ML-DFT (r2SCAN) gives the (001) surface of K7AlNb2O10 (P-1) a surface formation energy of 0.5 J/m².
ML-DFT (r2SCAN) predicts that the (100) YZr5In6 surface (Immm) has a surface formation energy of 1.3 J/m².
ML-DFT (r2SCAN) predicts that the (201) surface of Pt2SnO6 (C2/m) has a surface formation energy of 0.9 J/m².
ML-DFT (r2SCAN) gives the (10-2) SrBSeN surface (P2_1/c) a surface formation energy of 0.4 J/m².
ML-DFT (r2SCAN) predicts that the (201) CaRuBN surface (P4/nmm) has a surface formation energy of 1.3 J/m².
ML-r2SCAN+rVV10 predicts that the (010) surface of Ga3AsTe2Se (Cm) has a surface formation energy of 0.6 J/m².
ML-DFT (r2SCAN) gives the (112) Fe6PdC surface (P4/mmm) a surface formation energy of 2.1 J/m².
ML-DFT (r2SCAN) gives the (100) surface of PaCoGe (Pnma) a surface formation energy of 1.6 J/m².